bcc W (110) deposited on trigonal Li2CeP2 (0001) by ML-r2SCAN+rVV10 (remark: this method failed a lab check) → work of separation 2.08 J/m²
NI4PbCl3 (Pnma, #62) by ML-HSE06 → predicted band gap 2.21 eV